{"formula": "CuMnCaAs2", "sg": "I-4m2, No. 119", "xc": "ML-r2SCAN meta-GGA", "bulk elastic modulus [GPa]": 60}
{"formula": "melt-quenched amorphous SiGeOxNy (Si:Ge = 74:26, O:N = 86:14)", "xc": "ML-r2SCAN+rVV10", "remark": "a learned potential made the glass", "mass density [g cm⁻³]": 2.78}
{"formula": "AlScNiS4", "sg": "P21/m, No. 11", "case": "(101) slab", "xc": "ML-r2SCAN+rVV10", "ionization potential (IP) [eV]": 5.92}
{"formula": "tetragonal TiAl3(001) on a cubic LaN(100) substrate", "xc": "ML-r2SCAN+rVV10", "remark": "this method failed a lab check", "W_sep [J/m2]": 2.08}
{"formula": "In11Te8PbSe2S2", "sg": "P-1, No. 2", "xc": "ML-HSE06 hybrid DFT", "estimated Eg [eV]": 0.19}
{"formula": "Y6Si2SbSe3", "sg": "C2/m", "xc": "ML-r2SCAN+rVV10", "modulus of rigidity [GPa]": 49}
{"formula": "solid solution of cobalt in titanium at a temperature of 750 K", "xc": "ML-r2SCAN meta-GGA", "intergranular segregation free energy [eV]": -0.66}
{"formula": "LiAgSiS3", "sg": "Cc", "case": "(010) surface", "xc": "ML-r2SCAN+rVV10", "surface energy [J/m2]": 0.53}
{"formula": "ZrGe on Cd2SeTe(110)", "xc": "ML-r2SCAN meta-GGA", "interface energy [J/m2]": 0.41}
{"formula": "Y2PdIn8", "sg": "P4/mmm", "case": "(312) surface", "xc": "ML-r2SCAN meta-GGA", "WF [eV]": 4.00}
{"formula": "IrGd4At5", "sg": "P-1, No. 2", "xc": "ML-r2SCAN+rVV10", "formation energy [eV per atom]": -1.16}
{"formula": "CaPdTeO6", "sg": "P-31c", "case": "temperature: 300", "xc": "ML-r2SCAN+rVV10", "lattice contribution to the thermal conductivity at 300 K (directional average, single isotope per element, r2SCAN + BTE) [W/(m K)]": 14.9}
{"formula": "Mo6CrZn4O25", "sg": "R-3, No. 148", "xc": "ML-r2SCAN+rVV10", "estimated Eg [eV]": 2.29}
{"formula": "orthorhombic TiGe2(111) on a tetragonal Ba2OTe(001) substrate", "xc": "ML-r2SCAN+rVV10", "remark": "this method failed a lab check", "W_sep [J/m2]": 0.47}
{"formula": "K2ZrO4", "sg": "P-1, No. 2", "case": "Zr-on-K antisite defect", "xc": "ML-HSE06 hybrid DFT", "remark": "further charges may be stable", "(1+/0) CTL above the VBM [eV]": 4.04}
{"formula": "SnMnOS", "sg": "P4/nmm, No. 129", "xc": "ML-HSE06 hybrid DFT", "estimated Eg [eV]": 0.59}